Surrogate-model predictions

NbTe4(111) grown on Mg3Sb2(0001) by estimated r2SCAN+rVV10 (remark: this method failed a lab check: work of separation) -> separation work 0.78 J m⁻²
Co2Al9(001) grown on NiSi(111) by estimated r2SCAN+rVV10 -> separation work 3.42 J m⁻²
Im-3m Fe(110) on Pa-3 CuS2(110) by estimated r2SCAN+rVV10 -> separation work 2.91 J m⁻²
CaUO4(01-12) grown on SrTiN2(001) by estimated r2SCAN+rVV10 -> separation work 0.99 J m⁻²
LaTe(100) grown on In(110) by estimated r2SCAN+rVV10 -> separation work 1.27 J m⁻²
ZrGe(010) grown on NbPd3(112) by estimated r2SCAN+rVV10 -> separation work 3.31 J m⁻²
zinc-blende BN(110) grown on RbLuSe2(11-20) by estimated r2SCAN+rVV10 -> separation work 0.47 J m⁻²
AlInN2(100) [wurtzite (11-20)] grown on ZnGa2Se4(100) by estimated r2SCAN+rVV10 -> separation work 0.47 J m⁻²
YAg(110) grown on ZrB12(100) by estimated r2SCAN+rVV10 -> separation work 3.43 J m⁻²
MoP2(010) grown on ε-GaSe(0001) by estimated r2SCAN+rVV10 (remark: this method failed a lab check: work of separation) -> separation work 0.27 J m⁻²
Cmcm Pd3Te2(010) on Pmn21 Cu2MgSiSe4(010) by estimated r2SCAN+rVV10 (remark: this method failed a lab check: work of separation) -> separation work 0.74 J m⁻²
TaC(100) grown on Xe(111) by estimated r2SCAN+rVV10 (remark: this method failed a lab check: work of separation) -> separation work 0.32 J m⁻²
P63/mmc Ti(10-11) on Cmcm ZrSi(001) by estimated r2SCAN+rVV10 -> separation work 3.74 J m⁻²
ThNi2(10-10) grown on NaInS2(10-11) by estimated r2SCAN+rVV10 (remark: this method failed a lab check: work of separation) -> separation work 1.87 J m⁻²
HfSi(001) grown on Ag3PSe4(110) by estimated r2SCAN+rVV10 (remark: this method failed a lab check: work of separation) -> separation work 1.5 J m⁻²
BaSrTi2O6(110) [perovskite (100)] grown on Cu2ZnSnS4(001) by estimated r2SCAN+rVV10 -> separation work 1.15 J m⁻²